# Properties predicted by machine learning for real and hypothetical materials

ML-HSE06 hybrid DFT run on calcium indate [P4_2/mbc, #135], Co on the O site (remark: further charges may be stable) finished: trap level E_t − E_v (+1/0) = 2.54 eV
ML-r2SCAN+rVV10 with HSE06 band edges run on WO(As2O7) [C2/m, #12], Br on the O site (remark: further charges may be stable) finished: trap level E_t − E_v (+1/0) = 3.00 eV
ML-HSE06 hybrid DFT run on tin monosulfide [Pnma, #62], Nb on the Sn site (remark: further charges may be stable) finished: trap level E_t − E_v (+1/0) = 0.57 eV
ML-r2SCAN with HSE06 band edges run on Ba3WN4 [Pmn2_1, #31], vacancy on the W sublattice (remark: further charges may be stable) finished: trap level E_t − E_v (+1/0) = 1.69 eV
ML-r2SCAN with HSE06 band edges run on Ba2SrWO6 [R-3, #148], H interstitial (remark: further charges may be stable) finished: trap level E_t − E_v (+1/0) = 3.81 eV
ML-HSE06 hybrid DFT run on Ag2In2Se3S [C2], interstitial H (remark: further charges may be stable) finished: trap level E_t − E_v (+1/0) = 1.13 eV
ML-r2SCAN with HSE06 band edges run on La5O2NS4 [C2/m, #12], F on the S site (remark: further charges may be stable) finished: trap level E_t − E_v (+1/0) = 2.20 eV
ML-HSE06 hybrid DFT run on Sr3Ga2O6 [I4/mmm, #139], La on the Sr site (remark: further charges may be stable) finished: trap level E_t − E_v (+1/0) = 2.89 eV
ML-HSE06 hybrid DFT run on InAlN2 [Pna2_1, #33], H interstitial (remark: further charges may be stable) finished: trap level E_t − E_v (+1/0) = 2.74 eV
ML-r2SCAN+rVV10 with HSE06 band edges run on CuInSn2SiN4 [Cc], O on N's site (remark: further charges may be stable) finished: trap level E_t − E_v (+1/0) = 1.37 eV
ML-r2SCAN with HSE06 band edges run on InAs [F-43m], Ni on In's site (remark: further charges may be stable) finished: trap level E_t − E_v (+1/0) = 0.01 eV
ML-HSE06 hybrid DFT run on Sr6Bi2Se3 [C2/m], Se on Bi's site (remark: further charges may be stable) finished: trap level E_t − E_v (+1/0) = 0.82 eV
ML-r2SCAN with HSE06 band edges run on bixbyite lutetium oxide, vacancy on the O sublattice (remark: further charges may be stable) finished: trap level E_t − E_v (+1/0) = 3.92 eV
ML-r2SCAN with HSE06 band edges run on magnesium tin nitride [I-42d, #122], N on the Sn site (remark: further charges may be stable) finished: trap level E_t − E_v (+1/0) = 2.04 eV
ML-DD-RSH-CAM run on thorium nitride bromide [P4/nmm, #129], vacancy on the Br sublattice (remark: further charges may be stable) finished: trap level E_t − E_v (+1/0) = 3.33 eV
ML-HSE06 hybrid DFT run on PrN [Fm-3m], Lu on Pr's site (remark: further charges may be stable; 4f levels left out) finished: trap level E_t − E_v (+1/0) = 0.01 eV
ML-HSE06 hybrid DFT run on Mg2Cd3Se5 [I-4m2, #119], Al on the Mg site (remark: further charges may be stable) finished: trap level E_t − E_v (+1/0) = 2.23 eV
ML-HSE06 hybrid DFT run on As2Te3 [P63], As vacancy (remark: further charges may be stable) finished: trap level E_t − E_v (+1/0) = 0.36 eV
ML-r2SCAN with HSE06 band edges run on YCuTeS [P2_1/c, #14], Mg on the Cu site (remark: further charges may be stable) finished: trap level E_t − E_v (+1/0) = 1.09 eV
ML-r2SCAN with HSE06 band edges run on AgAuZnGeSe4 [I-4, #82], In on the Zn site (remark: further charges may be stable) finished: trap level E_t − E_v (+1/0) = 0.65 eV
ML-r2SCAN+rVV10 with HSE06 band edges run on AgZnInTe3 [Cm], Er on Zn's site (remark: further charges may be stable; 4f levels left out) finished: trap level E_t − E_v (+1/0) = 0.99 eV
ML-HSE06 hybrid DFT run on BiZnO2F [P4mm, #99], N on the F site (remark: further charges may be stable) finished: trap level E_t − E_v (+1/0) = 0.32 eV
ML-DD-RSH-CAM run on CaBi2Ta2O9 [Cmc21], O vacancy (remark: further charges may be stable) finished: trap level E_t − E_v (+1/0) = 4.72 eV
ML-HSE06 hybrid DFT run on SiGeO4 [C2/m, #12], vacancy on the Si sublattice (remark: further charges may be stable) finished: trap level E_t − E_v (+1/0) = 1.70 eV
ML-r2SCAN+rVV10 with HSE06 band edges run on Mg2HgSe3 [Cc, #9], Hg on the Se site (remark: further charges may be stable) finished: trap level E_t − E_v (+1/0) = 1.64 eV
ML-DD-RSH-CAM run on Na2ZrSeS2 [C2/m, #12], Ge on the Se site (remark: further charges may be stable) finished: trap level E_t − E_v (+1/0) = 1.63 eV
ML-r2SCAN+rVV10 with HSE06 band edges run on SiAsTe [C2/m, #12], vacancy on the As sublattice (remark: further charges may be stable) finished: trap level E_t − E_v (+1/0) = 0.17 eV
ML-HSE06 hybrid DFT run on BaSiN2 [Cmce, #64], Fe on the Si site (remark: further charges may be stable) finished: trap level E_t − E_v (+1/0) = 0.60 eV
ML-HSE06 hybrid DFT run on SrCdO2 [Pnma], La on Sr's site (remark: further charges may be stable) finished: trap level E_t − E_v (+1/0) = 2.50 eV
ML-HSE06 hybrid DFT run on La4Ta2O11 [P-1, #2], Ta on the La site (remark: further charges may be stable) finished: trap level E_t − E_v (+1/0) = 4.62 eV
ML-DD-RSH-CAM run on α-pentalithium aluminate, Mn on the Li site (remark: further charges may be stable) finished: trap level E_t − E_v (+1/0) = 7.26 eV
ML-r2SCAN+rVV10 with HSE06 band edges run on Sn3GeSe4 [Pm, #6], F on the Se site (remark: further charges may be stable) finished: trap level E_t − E_v (+1/0) = 0.96 eV